Predictions of a model fitted to DFT for possibly hypothetical materials

With ML-DFT (r2SCAN), we obtain for tetragonal Ca3SiO5 in P4/nmm a highest Γ-point LO phonon wavenumber of 1038 1/cm.

With ML-DFT (r2SCAN), we obtain for SiAsS in P-1 a theoretical minimum κL of 0.529 W/(m·K).